## glassy Si–Y–Al–O–N (25.5 at.% Si, 11.2 at.% Y, 1.9 at.% Al, 43 at.% O and 18.4 at.% N)
ML-r²SCAN results
remark: a learned potential made the glass
ΔE_f: -2.57 eV per atom